Crystal, Symmetry, Theory, Result
MgSn₂Sb₂, #141, "ML-r2SCAN+rVV10, from the Fermi surface", mean plasma frequency 1.45 eV
TiVZrZn, #216, ML-r2SCAN, plasma frequency 2.35 eV
Sc3MoO, Cmcm, ML-r2SCAN, plasma frequency 2.27 eV
Mn₃Pd₄Zn, #69, ML-r2SCAN, plasma frequency 2.93 eV
BaMg₃TlSi₃Ag₄, #156, ML-r2SCAN, plasma frequency 4.03 eV
Ac7Ti3Fe7Si22, Pmm2, ML-r2SCAN, plasma frequency 1.48 eV
Li3MgMn5Zn2Ga4, P4mm, ML-r2SCAN, plasma frequency 3.19 eV
ThPt₄Sn₂, #167, ML-r2SCAN, plasma frequency 3.51 eV
Pd₄Zn₄Al, #139, ML-r2SCAN, plasma frequency 6.95 eV
Ra2Sr4Bi3F2, I4/mmm, ML-r2SCAN+rVV10, plasma frequency 1.56 eV
Y4COS2, P2/m, ML-r2SCAN, plasma frequency 4.04 eV
Au₅Mo, #12, ML-r2SCAN, plasma frequency 4.97 eV
Y₂ScAuGa₃Si₂, #38, ML-r2SCAN, plasma frequency 3.55 eV
La₁₈Ta₃TiCu₁₅Ru₃, #5, ML-r2SCAN, plasma frequency 1.80 eV
La3InAl2, P-3m1, ML-r2SCAN, plasma frequency 2.85 eV
Y₂TiCoSi₂, #115, ML-r2SCAN, plasma frequency 2.17 eV
InGaCo₃BIr₃, #55, ML-r2SCAN, plasma frequency 2.82 eV
Ba10Bi9As6Pd5, I-4m2, ML-r2SCAN+rVV10, plasma frequency 2.40 eV
Sm4Cu16Ag15Rh5, Cmmm, ML-r2SCAN, plasma energy in r2SCAN 3.55 eV
Zr₅Hf₃Ge, #193, ML-r2SCAN, plasma frequency 2.88 eV
ThSc3Zn11Ag2, I41/amd, ML-r2SCAN, plasma frequency 2.86 eV
Hf₄RuRh₃, #139, ML-r2SCAN, plasma frequency 5.06 eV
Ta₅GaAl₂, #139, ML-r2SCAN, plasma frequency 4.24 eV
Zr4Co2In5, P2/m, ML-r2SCAN, plasma frequency 2.80 eV
YPt₉In₂, #123, ML-r2SCAN, plasma frequency 3.93 eV
Hf3Ga3Al2, Cmcm, ML-r2SCAN, plasma frequency 3.04 eV
BaMg₂Ga, #123, ML-r2SCAN, plasma frequency 4.36 eV
Se₂CoNi, #185, ML-r2SCAN, plasma frequency 2.33 eV
SrMg₄In₈, #51, ML-r2SCAN, plasma frequency 5.45 eV
Y₃ScGa₂B₂, #1, ML-r2SCAN, plasma frequency 2.53 eV
TaZn3Co4Ni, Im-3m, ML-r2SCAN, plasma frequency 2.91 eV
PtIrBi2, P4/nmm, ML-r2SCAN, plasma frequency 4.86 eV